Machine-learning estimates, not calculations

{"formula": "germanium", "case": "Be interstitial adjacent to the Li interstitial", "xc": "estimated HSE", "binding energy (positive if they attract) (between neutral defects) [eV]": 0.51}
{"formula": "HfO2", "sg": "Pca21", "case": "P on Hf's site next to Sr on Hf's site", "xc": "ML-estimated HSE", "binding energy (positive if they attract) (P_Hf(+1) + Sr_Hf(-2) → P_Hf–Sr_Hf(-1)) [eV]": 1.1}
{"formula": "zinc-blende SiGe", "sg": "F-43m", "case": "P on Ge's site next to S on Si's site, an ordered alloy", "xc": "ML-HSE", "binding energy (positive if they attract) (P_Ge(+1) + S_Si(0) + 2 e⁻ → P_Ge–S_Si(-1)) [eV]": 1}
{"formula": "hafnium orthosilicate", "sg": "I41/amd", "case": "B replacing Si adjacent to Be replacing Hf", "xc": "ML-estimated HSE", "binding energy (positive if they attract) (between neutral defects) [eV]": 1.51}